# Properties predicted by machine learning for real and hypothetical materials

At the ML-r²SCAN with HSE06's shift level, amorphous Sn47Mg23Si18In12 oxide (remark: a learned potential made the glass; this method failed a lab check) shows a refractive index at a wavelength of 633 nm of 1.89.

At the ML-r²SCAN with HSE06's shift level, Si41H41N18 glass (1.903 g/cm3) (remark: a learned potential made the glass; this method failed a lab check) shows a refractive index at a wavelength of 633 nm of 2.41.

At the ML-r²SCAN with HSE06's shift level, 67.5ZrO2–18.3Bi2O3–14.2WO3 glass (mol%) (remark: a learned potential made the glass; this method failed a lab check) shows a refractive index at a wavelength of 633 nm of 2.24.

At the ML-r²SCAN with HSE06's shift level, 53.7SiO2–32GeO2–7.4B2O3–6.9Al2O3 glass (mol%) (remark: a learned potential made the glass; this method failed a lab check) shows a refractive index at a wavelength of 633 nm of 1.52.

According to ML-r²SCAN with HSE06's shift, 87SiO2–8.5K2O–4.5B2O3 glass (mol%) (remark: a learned potential made the glass; this method failed a lab check) has a refractive index at a wavelength of 633 nm of 1.46.

According to ML-r²SCAN with HSE06's shift, 87SiO2–8.7P2O5–4.3WO3 glass (mol%) (remark: a learned potential made the glass; this method failed a lab check) has a refractive index at a wavelength of 633 nm of 1.50.

According to ML-r²SCAN with HSE06's shift, 57.1GeO2–37SiO2–5.8Al2O3 glass (mol%) (remark: a learned potential made the glass; this method failed a lab check) has a refractive index at a wavelength of 633 nm of 1.57.

At the ML-r²SCAN with HSE06's shift level, 21.2B2O3–35.2SiO2–35.2TeO2–8.5ZrO2 glass (mol%) (remark: a learned potential made the glass; this method failed a lab check) shows a refractive index at a wavelength of 633 nm of 1.75.